| Crystal | Symmetry | Case | Theory | κ_lat (grain size 100 nm) [W m-1 K-1] |
|---|---|---|---|---|
| Sr2InTaO6 | P21/c | at 300 K | ML-r²SCAN | 2.92 |
| K3LiIrO4 | #15 | temperature: 300 K | ML-r²SCAN | 1.33 |
| Li3NbTe4 | P-43m | at 300 K | ML-r2SCAN+rVV10 | 0.88 |
| TeCl | #12 | temperature: 300 K | ML-r2SCAN+rVV10 | 1.11 |
| InSbS4 | #2 | temperature: 300 K | ML-r2SCAN+rVV10 | 1.53 |
| AgInO2 (silver indium oxide) | #13 | temperature: 300 K | ML-r2SCAN+U | 8.9 |
| La2ScMnS6 | #14 | temperature: 300 K | ML-r²SCAN | 1.50 |
| Ba2MgP2 | #36 | temperature: 300 K | ML-r2SCAN+rVV10 | 1.68 |
| Na6CdHgI10 | #5 | temperature: 300 K | ML-r2SCAN+rVV10 | 0.349 |
| AgAu5S8 | #216 | temperature: 300 K | ML-r²SCAN | 1.31 |
| NiCl2 (nickelous chloride) | #216 | temperature: 300 K | ML-r2SCAN+U+rVV10 | 7.2 |
| Hf(AsO4)Cl | #12 | temperature: 300 K | ML-r²SCAN | 2.62 |
| ScNb4Ag3O13 | #20 | temperature: 300 K | ML-r²SCAN | 1.64 |
| YbAsI | #5 | temperature: 300 K | ML-r²SCAN | 1.07 |
| Na3BN2 | #14 | temperature: 300 K | ML-r²SCAN | 2.22 |
| Y2HgSe4 | #227 | temperature: 300 K | ML-r²SCAN | 0.99 |
| Ca2Sn (dicalcium stannide) | #189 | temperature: 300 K | ML-r2SCAN+rVV10 | 1.26 |
| NiGeSeS2 | #12 | temperature: 300 K | ML-r2SCAN+rVV10 | 8.2 |
| Mg9Ge5 | #176 | temperature: 300 K | ML-r²SCAN | 1.49 |
| CsSi2Ag3S6 | #129 | temperature: 300 K | ML-r2SCAN+rVV10 | 0.44 |
| ScWO4Cl | #129 | temperature: 300 K | ML-r2SCAN+U | 1.71 |
| BiRuIrTeSe2 | #7 | temperature: 300 K | ML-r2SCAN+rVV10 | 5.5 |
| K5RbSn3TeS6 | #12 | temperature: 300 K | ML-r2SCAN+rVV10 | 0.56 |
| Ac2AlSn2O8 | C2/m | at 300 K | ML-r2SCAN+U | 2.66 |